Values estimated by a neural network for materials that may not exist.

With ML-r²SCAN, we obtain for molybdomenite (lead selenite) a shear modulus of 21.0 GPa.
Calculations on BaLa2(Te3O8)(TeO3)2 in C2/c with ML-r²SCAN yield a shear modulus of 25.8 GPa.
With ML-r²SCAN, we obtain for amorphous Al56Ge36Si8 oxide (remark: a learned potential made the glass) a static relative permittivity εr of 8.0.
With ML-r²SCAN, we obtain for Sn in hcp Co at 450 K a ΔG_seg at grain boundaries of -0.58 eV.
With ML-r²SCAN, we obtain for the (In_Rh + Rh_In) defect complex in intermetallic Sc2RhIn in P4/mmm, #123 (charge: 0) an energy required to interchange two atoms on nearby lattice sites of 1.01 eV.
Calculations on orthorhombic FeAl3Si2(001)/cubic gallium arsenide (100) with ML-r²SCAN+rVV10 with HSE06 band edges (remark: this method failed a lab check) yield an n-type Schottky barrier of 0.83 eV.
With ML-r²SCAN, we obtain for a (110) slab of indium gallium nitride (InGa2N3) in Cmc2_1, #36 (from the bulk band edges) an ionization potential (IP) of 5.69 eV.
Calculations on cubic zirconium nitride (100)/rhombohedral thallium bismuth telluride (10-11), fit 4 with ML-r²SCAN+rVV10 with HSE06 band edges (remark: this method failed a lab check) yield an n-type Schottky barrier of -0.53 eV.